According to ML-DFT-r2SCAN, a neutral vacant Tm site in Tm₂CoSi₂ (C2/m) (Tm-rich) has a formation energy of 3.67 eV. According to ML-DFT-r2SCAN, a neutral vacant N site in SrHf₁₀NiBi₄N₁₀ (P4/mbm) (N-rich) has a formation energy of 3.79 eV. According to ML-DFT-r2SCAN, a neutral vacant Ge site in Sr₂Fe₃Ge₅ (Ibam) (Ge-rich) has a formation energy of 1.17 eV. According to ML-DFT-r2SCAN, a neutral O vacancy in SrSeO4 (Cmcm) (O-rich) has a formation energy of 1.34 eV. According to ML-DFT-r2SCAN, a neutral vacant Fe site in ordered FeSb₀.₅P₀.₅ (I422) (Fe-rich) has a formation energy of 0.47 eV. According to ML-DFT-r2SCAN, a neutral vacant O site in Nb₄O₃N (Pm-3m) (O-rich) has a formation energy of 3.75 eV. According to ML-DFT-r2SCAN, a neutral vacant S site in Cu₂VSiS₄ (Pmn2₁) (S-rich) has a formation energy of 3.14 eV. At the ML-DFT-r2SCAN level, a neutral vacant Ca site in CaSi₂O₅ (Pbam) (Ca-rich) shows a formation energy of 11.05 eV. At the ML-r2SCAN+rVV10 level, a neutral vacant Rh site in ThRh₂As (Pna2₁) (Rh-rich) shows a formation energy of 0.99 eV. According to ML-r2SCAN+rVV10, a neutral Mn vacancy in Mn2Ta9S6 (P-62m) (Mn-rich) has a formation energy of 1.78 eV. At the ML-DFT-r2SCAN level, a neutral vacant Zn site in LaYRu₂Zn (Imm2) (Zn-rich) shows a formation energy of 1.61 eV. At the ML-DFT-r2SCAN level, a neutral O vacancy in BaLa2CuO5 (P4/mbm) (O-rich) shows a formation energy of 3.73 eV. At the ML-DFT-r2SCAN level, a neutral vacant C site in In₄CO₄ (Cmc2₁) (C-rich) shows a formation energy of 1.75 eV. At the ML-DFT-r2SCAN level, a neutral vacant Ca site in CaBi₄Pt₅ (P4/mmm) (Ca-rich) shows a formation energy of 3.01 eV. According to ML-DFT-r2SCAN, a neutral vacant N site in TmLuN₂ (R-3m) (N-rich) has a formation energy of 3.55 eV. At the ML-r2SCAN+rVV10 level, a neutral vacant Sb site in CsNaLiSb (R-3m) (Sb-rich) shows a formation energy of 3.46 eV.